A fitted model's guesses (not simulated directly).

[ML-r2SCAN+rVV10] Ba3NpVSe6 [P3]: hole mass = 5 m_e
[an ML model of a calculation of effective masses (r2SCAN on HSE06's structure, without spin-orbit coupling)] Mg7Ba3O10 [Pmmn]: mean hole mass = 2.2 mₑ
[ML-r2SCAN+rVV10] C₁₆H₁₃IF₂O [P1̄]: hole mass = 9 m_e
[ML-r2SCAN meta-GGA] Cd₆Zn₁₀Mg₄Cs₅P₁₅ [Pmmm]: hole mass = 0.7 m_e
[ML-r2SCAN+rVV10] PuF4 [Cmce]: hole mass = 14 m_e
[ML-r2SCAN+rVV10] Ag₂CeRb₂Se₂S₂ [C2/m]: hole mass = 1.1 m_e
[ML-r2SCAN meta-GGA] Sr4PrO(BO3)3 [Cm]: hole mass = 4 m_e
[ML-r2SCAN meta-GGA] CoScLi₂H₈ [P3̄m1]: hole mass = 1.0 m_e